Predictions of a model fitted to DFT for materials that may not exist:

Crystal  Symmetry  Functional  Predicted electronic band gap [eV]
C14H16N2O  P-1  ML-DD-r2SCANH with spin-orbit coupling  5.27